molybdenum sulfide (MoS4) in #15, (10-1) surface by an ML model of the study of adsorption in HSE06 (starting from r2SCAN+rVV10's structures) -> CO adsorption energy (HSE06) -0.07 eV